Estimated by a model fitted to DFT

{"formula": "zinc-blende InP", "case": "one Si atom in place of a host In atom immediately neighbouring N on the P sublattice", "xc": "estimated HSE06", "pair binding energy for a Fermi level at the conduction band's bottom [eV]": -0.09}
{"formula": "diamond", "case": "B_C substitution next to interstitial F", "xc": "ML-estimated HSE06", "fixed-charge binding energy (q = -2) [eV]": -1.4}